Estimates, from a fitted model

# ML-estimated band gap [electronvolts]; ML-estimated point of fusion [K]
Na2ZrTeO6: 3.64, 1800
BeGa0.1Al1.9O4: 8.67, 2100
Ti(InS2)3: 1.16, 1200
Li0.91Ag0.09AlSe2: 3.60, 1200
In0.73Ga0.27As: 0.56, 1200
Sr0.25Ca0.75Pd3O4: 0.24, 1700
ErPrO3: 5.28, 2400
Na1.84Ag0.16S: 2.62, 1200
orthorhombic Li2Cd0.9Ba0.1SiS4 (#31): 3.65, 1200
cubic Hg0.65Zn0.35Te (#216): 0.34, 1000
Cs2Cd3I8: 3.29, 670
La6Fe8O49: 2.18, 820
Bi1.24Sb0.76Te0.7Se2.3: 0.26, 940
Sn0.4912Ge0.4912Se: 0.96, 870
ordered Cd0.5Zn0.5GeO3: 4.01, 1500
HfO1.92S0.08: 5.32, 2700
Cd6In7Ag3Te12Se6: 1.10, 1100
Co0.87Cu0.13O: 2.12, 1600
Pr4O3As2: 0.96, 2000
Ba3Ag2Si2S8: 3.19, 1400
NaLaO3: 4.13, 1400
MgSbSeO: 1.66, 1200
trigonal SnSe0.22S1.78 (#164): 1.96, 1000
K3ScF6 (P21/c): 9.46, 1200